Surrogate-model predictions

| crystal | system | functional | reaction energy gain for Na_In(-1) + P_In(+2) → Na_In–P_In(+1) [eV] |
|---|---|---|---|
| zinc-blende InP | single P atom replacing In as a nearest neighbour of Na substituting for In | surrogate HSE06 | 1.08 |